Machine-learning estimates for real and hypothetical materials (not calculations)

With ML-r2SCAN+U, we obtain for Mg2FeO3 in Pmc21 (at 300 K) a lattice thermal conductivity (c) of 12 W/(m K).
With ML-r2SCAN, we obtain for ZrPd₉Mg₂ in #123 an absorption of a small sphere in water (400 to 700 nm) of 13 μm²/μm³.
With ML-r2SCAN, we obtain for BaCaAg₂Se₂F₂ in #99 a Debye temperature of the mean phonon frequency of 274 K.
Calculations on NiI₂Mg in #225 with ML-r2SCAN yield a cohesive energy with spin-orbit coupling of 2.6 eV/atom.
Calculations on Zr₇GeO₈Se₈ in #146 with ML-r2SCANh yield an estimated band gap with spin-orbit coupling of 2.1 eV.
With ML-r2SCAN, we obtain for Ca₆Ni₃O₁₀ in #71 a cohesive energy of 5.3 eV/atom.
Calculations on NaCuZrS₃ in #62 with ML-r2SCAN yield a universal anisotropy index of 1.9.
Calculations on Nd₃MnGaS₇ in #173 with ML-r2SCAN and HSE06 yield a total infrared intensity of 5654 km/mol.
Calculations on the point defect Hᵢ in calcium molybdenum oxide (CaMoO₄) in #88 with ML-HSE06 (remark: further charges may be stable) yield a transition level below conduction band (+1/0) of 1.4 eV.
Calculations on Hf2Se3SI2N2 in C2 with ML-r2SCAN+rVV10 yield a hole density of states mass of 1.5 m_e.
With ML-r2SCAN, we obtain for SnGe₇As₇PPt₃₂ in #62 an absorption of a small sphere in water (400 to 700 nm) of 12 μm²/μm³.
Calculations on Pmc21 AlInN2(100) [wurtzite (11-20)] on P21/c La2Si2O7(001) with ML-r2SCAN+rVV10 yield an interface dipole of 0.3 eV.
With ML-r2SCAN shifted to the HSE06 gap, we obtain for SrTiOF₄ in #57 an onset of direct absorption at 10 per μm of 5.6 eV.
Calculations on NdMg₅Ti₃S₁₁ in #4 with ML-r2SCAN shifted to the HSE06 gap yield a refractive index at 589 nm of 2.6.
Calculations on La₄CaW₃O₁₂ in #1 with ML-r2SCAN+U yield a universal anisotropy index of 0.4.
With ML-r2SCAN, we obtain for La3Ni2Si2N3 in I4/mmm a lowest plasmon of 13 eV.
With ML-r2SCAN, we obtain for BaAg10As2 in Fmmm an interband ε2 (1.5 eV) of 26.
With ML-r2SCAN+rVV10, we obtain for Tl(0001)/TiO2-terminated cubic perovskite-structured BaTiO₃(001) a spacing of 2.6 Å.
Calculations on BaCa₃La₄Ga₂Ge₆ in #38 with ML-r2SCAN yield a magnetic moment of 0.00 μB per atom.
Calculations on Cs₂LaBiSe₄ in #10 with ML-r2SCAN+rVV10 shifted to the HSE06 gap yield an estimated onset above band gap of 0.43 eV.
With ML-r2SCAN, we obtain for Li₈Mg₄Al₂Zn₅Ga₄ in #166 a mean interband ε2 from 800 to 2500 nm of 35.
Calculations on Ni₄Rh₃ in #12 with ML-r2SCAN yield a largest atomic moment of 1.0 μB.
Calculations on BaLaZn₃ in #63 with ML-r2SCAN yield a states at the Fermi level of 0.9 per eV per atom.
Calculations on Ce₆BiO₁₂ in #148 with ML-r2SCAN yield an elastic constant (C44) of 62 GPa.